YAgBi2(100) surface in P4/nmm by ML-r²SCAN => DFT-r2SCAN adsorption energy of atomic hydrogen -0.1 eV
KAu3Rb4(112) surface in P4/mmm by ML-RPBE => RPBE Ead(OH) -0.6 eV
LuPtSn(102) surface in Pnma by an ML model of the study of adsorption in HSE06 (starting from r2SCAN's structures) => DFT-HSE06 adsorption energy of atomic fluorine -2.3 eV
Pd8SiSb2(13-1) surface in C2/m by an ML model of the study of adsorption in HSE06+D4 (starting from r2SCAN's structures) => E_ads(C) from HSE06+D4 3.3 eV
FeCo7As8 in Pm, (20-1) surface by ML-RPBE => energy of sulfur adsorption with the revised Perdew–Burke–Ernzerhof (RPBE) functional -0.5 eV
YPt3Cu6Au3(100) surface in Imm2 by an ML model of the study of adsorption in HSE06 (starting from r2SCAN's structures) => DFT-HSE06 adsorption energy of atomic hydrogen -0.6 eV
CrRh9Ir2(211) surface in P4/mmm by an ML model of the study of adsorption in HSE06+D4 (starting from r2SCAN's structures) => E_ads(H) from HSE06+D4 -0.9 eV
ScZrTi2(0001) surface in P-3m1 by ML-r²SCAN => E_ads of CO (r2SCAN) -3.5 eV
BaZn7(001) surface in I4/mmm by an ML model of the study of adsorption in HSE06+D4 (starting from r2SCAN's structures) => ΔE_ads(CO) at the HSE06-D4 level -0.9 eV
Sc5Cd4 in P63/mcm, (0001) surface by ML-r²SCAN => DFT-r2SCAN adsorption energy of atomic sulfur -3.9 eV
MgSrSi2O6(001) surface in C2/c by ML-RPBE => energy of sulfur adsorption with the revised Perdew–Burke–Ernzerhof (RPBE) functional 1.1 eV
Ti5RuRh4(111) surface in P4/mmm by ML-RPBE => RPBE Ead(OH) -1.6 eV
Ac2Pd6Si in Fm-3m, (111) surface by ML-RPBE => energy of hydrogen adsorption with the revised Perdew–Burke–Ernzerhof (RPBE) functional -0.3 eV
Mn11In5(110) surface in P4/mmm by ML-r²SCAN => DFT-r2SCAN adsorption energy of atomic oxygen -1.5 eV
TiGeO4(011) surface in Pmma by an ML model of the study of adsorption in HSE06+D4 (starting from r2SCAN's structures) => E_ads(F) from HSE06+D4 1.8 eV
Ba3PdIn3(20-1) surface in C2/m by ML-BEEF-vdW, on RPBE's structures => CO adsorption energy (BEEF-vdW) -0.9 eV